| compound | space group | system | method | result |
|---|---|---|---|---|
| La3Y3Zr4Pt7Au3Sb7Sn3 | P3m1 | - | ML-r²SCAN+rVV10 | bulk modulus 113 GPa |
| germanium(IV) oxide (GeO₂) | P4₂/mnm, no. 136 | (101) surface | ML-r²SCAN+U | ionization potential 8.1 eV |